Learned estimates of DFT results.

With ML-r2SCAN+rVV10, we obtain for cubic SnCs₈Sb₄ (space group Fd3̄m, cubic) an E_f of -0.6 eV/atom.

Calculations on Sc3Np(AlO3)4 (space group Cm) with ML-r²SCAN yield a predicted bandgap energy of 1.4 eV.

With ML-r2SCAN+rVV10 with HSE06 band edges, we obtain for the monolayer PdS₂/Sb(011̄2) interface (remark: this method failed a lab check) a φBn of 0.5 eV.

Calculations on Rb2(SH)I (space group I-42m) with ML-G0W0 with spin-orbit coupling yield a predicted bandgap energy of 5.9 eV.

With ML-r²SCAN, we obtain for VSb2 on BAs(110) an interface energy of 1.3 J/m2.

With ML-r²SCAN, we obtain for monoclinic Zr₂MgCs₂F₁₄ (space group C2/m, monoclinic) (remark: without LO-TO splitting) a highest phonon wavenumber at q = 0 (without LO–TO splitting) of 632 cm-1.

Calculations on a-B₂O₃–BaO (38.9 mol% B₂O₃, 61.1 mol% BaO) with ML-r²SCAN (remark: a learned potential made the glass) yield an ε(0) of 10.

Calculations on orthorhombic Fe₆Ti₅Sc (space group Immm, orthorhombic) with ML-r²SCAN yield an E_f of -0.2 eV/atom.

With ML-r²SCAN, we obtain for a (101̄1) slab of rhombohedral Y₃Ge₂ (space group R3̄, rhombohedral) a work function of 3.3 eV.

With ML-r²SCAN, we obtain for a film of Hf₃Si₂ on GaAs(001) an interface energy of 0.5 J/m2.

With ML-r²SCAN, we obtain for a-SiO₂–HfO₂–Y₂O₃–La₂O₃ (45.6 mol% SiO₂, 43.3 mol% HfO₂, 7.2 mol% Y₂O₃, 3.9 mol% La₂O₃) (remark: a learned potential made the glass) an ε(0) of 12.

Calculations on a-SnO₂–In₂O₃–GeO₂ (55.8 mol% SnO₂, 16.3 mol% In₂O₃, 27.9 mol% GeO₂) with ML-r2SCAN+rVV10 (remark: a learned potential made the glass) yield a mass density ρm of 6.2 g cm⁻³.